ML estimates for materials that may not exist.

ScAlFe6BiSb (space group P-1) by ML-r2SCAN -> rigidity modulus 46.6 GPa
Pb0.5Sr0.5HfO3/Na0.5K0.5TaO3 heterojunction, pseudomorphic on KTaO3(001) by an ML model of a dielectric-dependent hybrid with spin–orbit coupling (remark: this method failed a lab check) -> ΔE_v (Sr0.5Pb0.5HfO3 relative to K0.5Na0.5TaO3) 0.93 eV
Be1 Mo1 O3 (space group Pm-3m), (111) surface by ML-r2SCAN -> work function Φ 5.02 eV
titanium (10-11)/1L-MoS2 by ML-r2SCAN+rVV10 -> work per unit area to rigidly separate the interface 3.86 J m⁻²
cobalt/diamond (100) contact by ML-r2SCAN -> energy per unit interface area 4.39 J m⁻²
In0.25Ga0.75As0.3125Sb0.6875/indium arsenide heterojunction, pseudomorphic on GaSb(001) by ML-HSE06 with spin–orbit coupling (remark: this method failed a lab check) -> ΔE_v (In0.25Ga0.75As0.3125Sb0.6875 relative to InAs) 0.47 eV
Bi3 O12 Sc1 Sr4 (space group Im-3m) by ML-HSE06 -> predicted bandgap 0.00 eV
Tc impurity in Al at T = 750 K by ML-r2SCAN -> free energy of solute segregation to grain boundaries -0.27 eV
Mg2 Se1 Te3 Y2 (space group Cm) by ML-r2SCAN+rVV10 -> formation enthalpy -1.39 eV per atom
a-Se73Si27 by ML-r2SCAN+D3 (remark: a learned potential made the glass) -> ΔE_f -0.31 eV per atom
a-SiO2/a-HfO2 interface with Ce–Ge oxide interlayer (cation ratio 50:50) by ML-r2SCAN (remark: a learned potential made the glass; this method failed a lab check; the HfO2 is largely crystalline) -> ΔV_T -0.401 V
LaGa2/gallium phosphide (100) contact by ML-r2SCAN -> energy per unit interface area 0.31 J m⁻²
I6 Li2 Te1 (space group P-31m), (10-11) surface by ML-r2SCAN+rVV10 -> surface formation energy 0.19 J m⁻²
C7 Nd8 P1 Re4 (space group P6_3mc) by ML-r2SCAN (remark: 4f levels left out) -> predicted bandgap 0.00 eV
a-As27S9Sb17Se47 by ML-r2SCAN+D3 (remark: a learned potential made the glass) -> ΔE_f -0.08 eV per atom
calcium zirconium trioxide (space group I4/m), (110) surface by ML-RPBE -> N adsorption energy (RPBE) 2.08 eV
Ac6 Ge1 Te5 (space group P-3m1), (0001) surface by ML-r2SCAN -> work function Φ 3.75 eV
a-Si0.59Mg0.28K0.13O1.525 by ML-r2SCAN with HSE06's shift (remark: a learned potential made the glass; this method failed a lab check) -> predicted optical band gap (Tauc) 6.04 eV
LaIr5/3C-SiC (100) contact by ML-r2SCAN with HSE06 band edges (remark: this method failed a lab check) -> n-type barrier height 0.52 eV
aluminum titanate (010) (Cmcm)/iron diselenide (010) (Pnnm) interface, lattice match 2 by ML-r2SCAN+rVV10 with HSE06 band edges -> ΔE_v (Al2TiO5 relative to FeSe2) -3.13 eV
a-Ge16Sb37Te47 by ML-r2SCAN with HSE06's shift (remark: a learned potential made the glass; this method failed a lab check) -> predicted optical band gap (Tauc) 0.45 eV
Cd1 Hg7 S17 Se3 Zn12 (space group P1) by ML-r2SCAN -> effective mass of holes 0.95 m_0
β-AlIn0.25Ga0.75O3/β-Al1.5Ga0.5O3 on β-Al0.25Ga1.75O3(001) by an ML model of a dielectric-dependent hybrid with spin–orbit coupling (remark: this method failed a lab check) -> ΔE_c (β-Al1.5Ga0.5O3 relative to β-AlIn0.25Ga0.75O3) 0.75 eV
a-B0.65Bi0.35O1.5 by ML-r2SCAN+rVV10 (remark: a learned potential made the glass) -> energy of formation -2.07 eV per atom